Surrogate-model predictions

According to ML-r²SCAN, TiRe/GaAs(100) has an interface energy of 0.5 J/m².
According to ML-r²SCAN, a neutral missing cobalt atom in CrCoTa<sub>2</sub> (space group P2<sub>1</sub>) (Co-rich conditions) has a defect formation energy of 2.2 eV.